Calculated results with some random noise added

{"compound": "monoclinic ordered Hf0.5Zr0.5O2", "space_group": "Pc", "system": "La atom occupying a Zr lattice site paired with a La atom occupying a Zr lattice site, ordered alloy structure", "method": "approximate HSE06", "remark": "La_Zr–La_Zr(0) has rearranged away from the named sites; the host may rearrange around La_Zr–La_Zr(0)", "pair binding energy for La_{Zr}^{0} + La_{Zr}^{0} → (La_{Zr}–La_{Zr})^{0} (energy cost of separating the pair) [eV]": 1.07}
{"compound": "α-Al2O3", "system": "H in an interstitial position paired with a vacancy on the O sublattice", "method": "approximate HSE06", "(−/3−) charge transition level above the VBM [eV]": 7.59}
{"compound": "monoclinic ZrO2", "space_group": "P21/c", "system": "Ti on Zr's site next to a vacancy of O", "method": "approximate HSE06", "(3+/2+) charge transition level below the CBM [eV]": 4.76}
{"compound": "cubic scandium oxide (Sc2O3)", "space_group": "Ia-3", "system": "Zn interstitial migration, bixbyite, charge state +2", "method": "approximate r2SCAN", "ΔEm for 3D migration [eV]": 0.77}
{"compound": "rutile GeO2", "space_group": "P42/mnm", "system": "Al on Ge's site next to N on O's site", "method": "approximate HSE06", "pair binding energy for Fermi energy at mid-gap (energy cost of separating the pair) [eV]": 0.19}
{"compound": "cubic SiC", "space_group": "F-43m", "system": "migration of the Sb_{Si}–V_{Si} pair, 3C, charge state +1, unpaired electrons: 2", "method": "approximate r2SCAN", "ΔEm for 3D migration [eV]": 6.05}
{"compound": "cubic BN", "space_group": "F-43m", "system": "He interstitial migration, zinc-blende, charge state 0", "method": "approximate r2SCAN", "ΔEm for 3D migration [eV]": 1.51}
{"compound": "monoclinic HfO2", "system": "H in an interstitial position paired with a vacancy on the Hf sublattice", "method": "approximate HSE06", "remark": "the host may rearrange around v_Hf(-2)", "pair binding energy for V_{Hf}^{2-} + H_{i}^{+} → (V_{Hf}–H_{i})^{-} (energy cost of separating the pair) [eV]": 1.97}
{"compound": "beta-Si3N4", "system": "B atom occupying a Si lattice site paired with a B atom occupying a Si lattice site", "method": "approximate HSE06", "remark": "the host may rearrange around B_Si–B_Si(0)", "(0/−) charge transition level above the VBM [eV]": 1.39}
{"compound": "2H-WSe2", "system": "vacancy on the W sublattice", "method": "approximate HSE06", "remark": "at or just beyond a band edge in HSE06", "(+/0) charge transition level above the VBM [eV]": -0.04}
{"compound": "Si", "system": "Zn at a substitutional site paired with Sn at a substitutional site", "method": "approximate HSE06", "(0/−) charge transition level below the CBM [eV]": 1.02}
{"compound": "HfSiO4", "space_group": "I41/amd", "system": "La on Hf's site next to P on Si's site", "method": "approximate HSE06", "remark": "La_Hf–P_Si(-4) has rearranged away from the named sites; some electrons of La_Hf–P_Si(-4) may be the host's own; La_Hf–P_Si(-4) may not be converged; some electrons of P_Si(-3) may be the host's own", "pair binding energy for La_{Hf}^{-} + P_{Si}^{3-} → (La_{Hf}–P_{Si})^{4-} (energy cost of separating the pair) [eV]": -0.63}
{"compound": "zinc selenide (ZnSe)", "system": "In atom occupying a Zn lattice site paired with a Cl atom occupying a Se lattice site", "method": "approximate HSE06", "pair binding energy for neutral defects (energy cost of separating the pair) [eV]": 0.58}
{"compound": "aluminum nitride (AlN)", "system": "vacancy on the Al sublattice paired with a Zr atom occupying an Al lattice site", "method": "approximate HSE06", "(2+/+) charge transition level above the VBM [eV]": -0.15}
{"compound": "gallium nitride (GaN)", "system": "Be atom occupying a Ga lattice site", "method": "approximate HSE06", "(0/−) charge transition level above the VBM [eV]": 0.15}
{"compound": "trigonal lanthanum oxide (La2O3)", "space_group": "P-3m1", "system": "Pd interstitial migration, hexagonal, charge state 0", "method": "approximate r2SCAN", "energy barrier for migration within the (0 0 1) plane [eV]": 0.32}